cubic MgSe (magnesium selenide) [Fm-3m], O-on-Se substitution, in the growth that favours it most by ML-r²SCAN with HSE06 band edges (remark: further charges may be stable) -> defect formation energy with EF halfway between the VBM and CBM 1.61 eV
monoclinic CaMoP2O7 [P2_1/c] by ML-hybrid DFT (HSE06) -> predicted E_gap 3.26 eV
melt-quenched amorphous 73.1SiO2–14.3Ta2O5–12.6SrO (mol%) by an ML model of a learned potential -> ρ_mass 3.79 g/cm^3
tetragonal CaRh2Si2 [I4/mmm], pair of Rh_Si and Si_Rh antisite defects, charge: 0 by ML-DFT (r2SCAN) -> swap energy ΔE_swap for two nearby atoms 3.65 eV